Learned estimates of DFT results for possibly hypothetical materials (not first-principles results).

Compound; Symmetry; Case; Method; Remark; Result
film of LiF(100) on HfO₂(010) (Pbca); -; -; ML-r2SCAN+rVV10 with HSE06 band edges; -; barrier height for holes going from LiF to HfO₂ -2.79 eV
PbS(111)/CuMnAs(001); -; -; ML-r2SCAN+rVV10; this method failed a lab check; W_sep 1.27 J/m2
Sb dissolved in Ti at 850 K; -; -; ML-r2SCAN; -; free energy change per solute atom on segregation from the bulk to grain boundaries -0.30 eV
β-Al₀.₇₅In₀.₂₅GaO₃–β-AlGaO₃ heterointerface on β-Al₀.₂₅In₀.₂₅Ga₁.₅O₃(010); -; -; an ML model of a dielectric-dependent hybrid + spin-orbit coupling; this method failed a lab check; barrier height for holes going from β-Al₀.₇₅In₀.₂₅GaO₃ to β-AlGaO₃ 0.01 eV
In0.3125Ga0.6875As0.875P0.125/AlP0.6875Sb0.3125 on GaAs(001); -; -; ML-HSE06 + spin-orbit coupling; this method failed a lab check; barrier height for holes going from In₀.₃₁₂₅Ga₀.₆₈₇₅As₀.₈₇₅P₀.₁₂₅ to AlP₀.₆₈₇₅Sb₀.₃₁₂₅ 0.23 eV
Na₂Sn(OH)₆ in bilayer form; -; -; ML-r2SCAN+rVV10; this method failed a lab check; work of separation W_sep 0.434 J/m2
monoclinic Ag₂CdTe₂; P2₁/c; neutral Te vacancy, Te-rich regime; ML-r2SCAN+rVV10; -; E_f 1.68 eV
monoclinic Sc₃Ge₂SbTe₈; C2/m; -; ML-HSE06; -; estimated band gap 1.11 eV